Estimated by a model fitted to DFT

Y₃Ge₄(001) grown on NdZn(100); ML-r²SCAN+rVV10; W_sep: 2 J m-2
BaMoO₃(111) grown on PbClF(001); ML-r²SCAN+rVV10 (remark: this method failed a lab check: work of separation); W_sep: 1.1 J m-2
Fd-3m LuRh2(110) on I41md NbP(103); ML-r²SCAN+rVV10; W_sep: 3.8 J m-2
P63/mmc ZrNi3(10-11) on Ibam Ba2ZnAs2(110); ML-r²SCAN+rVV10 (remark: this method failed a lab check: work of separation); W_sep: 1.6 J m-2
ZrW₂(100) grown on Pt(110); ML-r²SCAN+rVV10; W_sep: 6.5 J m-2
P63/mmc Zn(0001) on Pm-3m TiIr3(111); ML-r²SCAN+rVV10; W_sep: 3.1 J m-2
Pm-3m Sc3InN(110) on Pm-3m LaZn(111); ML-r²SCAN+rVV10; W_sep: 2.1 J m-2
SrIn₂O₄(101) grown on ScAlN₂(010) [wurtzite (10-10)]; ML-r²SCAN+rVV10; W_sep: 1.8 J m-2
PtGe₂(110) grown on LaOF(101); ML-r²SCAN+rVV10 (remark: this method failed a lab check: work of separation); W_sep: 0.8 J m-2
Fm-3m Pt(111) on P63/mcm Y5Si3(10-10); ML-r²SCAN+rVV10; W_sep: 4.6 J m-2
YGe(010) grown on LaS(100); ML-r²SCAN+rVV10; W_sep: 1.1 J m-2
Ga(001) grown on Cu₃Au(111); ML-r²SCAN+rVV10; W_sep: 2.3 J m-2
LuIr₂(111) grown on Mg(0001); ML-r²SCAN+rVV10; W_sep: 3.5 J m-2
NiSb₂(010) grown on Zr₂Ni(101); ML-r²SCAN+rVV10; W_sep: 3 J m-2
P63/mmc YSF(0001) on P63/mmc InSe(0001); ML-r²SCAN+rVV10; W_sep: 0.3 J m-2
Mg(101̄1) grown on NiS(101̄1); ML-r²SCAN+rVV10; W_sep: 2 J m-2